# Machine-learning estimates for real and hypothetical materials

ML-r2SCAN+rVV10 run on Sb₂Te (0001) on a BaMgF₄ (010) substrate (remark: this method failed a lab check) finished: work of separation per unit area = 0.23 J m-2
ML-r2SCAN+rVV10 run on Sb₂Se₃ (100) on a LiNbO₂ (0001) substrate (remark: this method failed a lab check) finished: work of separation per unit area = 0.61 J m-2
ML-r2SCAN+rVV10 run on TiIr₃ (110) on an InGaAs₂ (112) [zincblende (110)] substrate (remark: this method failed a lab check) finished: work of separation per unit area = 3.24 J m-2
ML-r2SCAN+rVV10 run on Pm-3m MgAu(110) on Fm-3m Au(111), fit 2 (remark: this method failed a lab check) finished: work of separation per unit area = 2.30 J m-2
ML-r2SCAN+rVV10 run on MgB₂ (101̄0) on a NbAu₂ (101̄0) substrate (remark: this method failed a lab check) finished: work of separation per unit area = 5.18 J m-2
ML-r2SCAN+rVV10 run on NiS (101̄1) on a trigonal La₂O₃ (0001) substrate (remark: this method failed a lab check) finished: work of separation per unit area = 0.89 J m-2
ML-r2SCAN+rVV10 run on MgO (100) on a Cu (100) substrate (remark: this method failed a lab check) finished: work of separation per unit area = 0.96 J m-2
ML-r2SCAN+rVV10 run on P6/mmm BaAg5(0001) on I-42m Cu2ZnGeSe4(001) (remark: this method failed a lab check) finished: work of separation per unit area = 1.19 J m-2
ML-r2SCAN+rVV10 run on Li₃NbO₄ (110) on a SiC (0001) [P6₃/mmc] substrate (remark: this method failed a lab check) finished: work of separation per unit area = 1.44 J m-2
ML-r2SCAN+rVV10 run on cubic ZrO₂ (110) on a RuAs₂ (010) substrate (remark: this method failed a lab check) finished: work of separation per unit area = 0.80 J m-2
ML-r2SCAN+rVV10 run on K₂SO₄ (010) on a TaB₂ (101̄1) substrate (remark: this method failed a lab check) finished: work of separation per unit area = 0.62 J m-2
ML-r2SCAN+rVV10 run on F-43m SiC(110) on P4/nmm BaHI(001) (remark: this method failed a lab check) finished: work of separation per unit area = 0.37 J m-2
ML-r2SCAN+rVV10 run on Cmcm NbB(010) on Ia-3 Gd2O3(110) (remark: this method failed a lab check) finished: work of separation per unit area = 1.94 J m-2
ML-r2SCAN+rVV10 run on Na (110) on a ThOS (001) substrate (remark: this method failed a lab check) finished: work of separation per unit area = 0.70 J m-2
ML-r2SCAN+rVV10 run on ZrN (100) on a SrF₂ (111) substrate (remark: this method failed a lab check) finished: work of separation per unit area = 0.70 J m-2
ML-r2SCAN+rVV10 run on C2/m Y2Si2O7(110) on P41212 TeO2(101) (remark: this method failed a lab check) finished: work of separation per unit area = 0.96 J m-2
ML-r2SCAN+rVV10 run on hexagonal NbN (101̄0) on a TiGe₂ (010) substrate (remark: this method failed a lab check) finished: work of separation per unit area = 1.59 J m-2
ML-r2SCAN+rVV10 run on SrTiO₃ (100) on an InGaN₂ (010) [wurtzite (10-10)] substrate (remark: this method failed a lab check) finished: work of separation per unit area = 1.75 J m-2
ML-r2SCAN+rVV10 run on LaYO₃ (001) on a ScAlN₂ (010) [wurtzite (10-10)] substrate (remark: this method failed a lab check) finished: work of separation per unit area = 2.03 J m-2
ML-r2SCAN+rVV10 run on Ag (111) on a CaPdF₆ (011̄2) substrate (remark: this method failed a lab check) finished: work of separation per unit area = 1.26 J m-2
ML-r2SCAN+rVV10 run on Ca₂ZnN₂ (110) on a KDyS₂ (101̄4) substrate (remark: this method failed a lab check) finished: work of separation per unit area = 0.82 J m-2
ML-r2SCAN+rVV10 run on Pt₅Se₄ (001) on a Cu₂GeSe₃ (010) substrate (remark: this method failed a lab check) finished: work of separation per unit area = 0.78 J m-2
ML-r2SCAN+rVV10 run on Cu₁₅Si₄ (110) on a KNbO₃ (010) substrate (remark: this method failed a lab check) finished: work of separation per unit area = 1.07 J m-2
ML-r2SCAN+rVV10 run on ScB₂ (101̄1) on a CuBSe₂ (101) substrate (remark: this method failed a lab check) finished: work of separation per unit area = 1.90 J m-2
ML-r2SCAN+rVV10 run on P63/mmc Ru2B3(10-12) on P63mc GaN(10-10) (remark: this method failed a lab check) finished: work of separation per unit area = 2.67 J m-2
ML-r2SCAN+rVV10 run on MgGeP₂ (100) on a Ca₂ZnN₂ (001) substrate (remark: this method failed a lab check) finished: work of separation per unit area = 1.11 J m-2
ML-r2SCAN+rVV10 run on Fm-3m PbS(111) on Pm-3m BaSnO3(100) (remark: this method failed a lab check) finished: work of separation per unit area = 0.86 J m-2
ML-r2SCAN+rVV10 run on P-6m2 MoP(10-11) on Cmcm SnSe(010) (remark: this method failed a lab check) finished: work of separation per unit area = 1.46 J m-2
ML-r2SCAN+rVV10 run on Im-3m Mo(111) on P4/nmm BiOF(001) (remark: this method failed a lab check) finished: work of separation per unit area = 1.11 J m-2
ML-r2SCAN+rVV10 run on Pm-3m TmMg(110) on P63mc CdSe(0001)B, fit 2 (remark: this method failed a lab check) finished: work of separation per unit area = 1.98 J m-2
ML-r2SCAN+rVV10 run on GeSe (100) on a RbLaO₂ (101̄4) substrate (remark: this method failed a lab check) finished: work of separation per unit area = 0.65 J m-2
ML-r2SCAN+rVV10 run on Ti₄O₅ (100) on a PbI₂ (0001) [4H polytype] substrate (remark: this method failed a lab check) finished: work of separation per unit area = 0.73 J m-2